Machine-learning estimates, not calculations

Task: estimate the ML-predicted r2SCAN+rVV10 result for a SrNbO3(010) (Pnma)/SmSF(001) (P4/nmm) junction (remark: this method failed a lab check: work of separation).
Answer: ideal work of separation (W_sep) 1.86 J/m²

Task: estimate the ML-predicted r2SCAN+rVV10 result for Pm-3m TbHg(110) on Pmmn Cu3Al(100).
Answer: ideal work of separation (W_sep) 2.49 J/m²

Q: What does ML-predicted r2SCAN+rVV10 give for a SrZnF4(001) (I4_1/a)/NaCl(100) (Fm-3m) junction?
A: The ideal work of separation (W_sep) is 0.69 J/m².

Task: estimate the ML-predicted r2SCAN+rVV10 result for a TiSi(210) (Pnma)/MgWO4(010) (P2/c) junction (remark: this method failed a lab check: work of separation).
Answer: ideal work of separation (W_sep) 0.79 J/m²

Q: What does ML-predicted r2SCAN+rVV10 give for a WN(10-10) (P-6m2)/Pt2Si(100) (I4/mmm) junction?
A: The ideal work of separation (W_sep) is 1.07 J/m².

Q: What does ML-predicted r2SCAN+rVV10 give for a HfSi(001) (Pnma)/NbIr(101) (P4/mmm) junction?
A: The ideal work of separation (W_sep) is 3.81 J/m².

Q: What does ML-predicted r2SCAN+rVV10 give for a SrTe(100) (Fm-3m)/GaF3(10-14) (R-3c) junction?
A: The ideal work of separation (W_sep) is 0.81 J/m².

Task: estimate the ML-predicted r2SCAN+rVV10 result for a PdAs2(100) (Pa-3)/Cu2ZnGeTe4(001) (I-4) junction (remark: this method failed a lab check: work of separation).
Answer: ideal work of separation (W_sep) 1.06 J/m²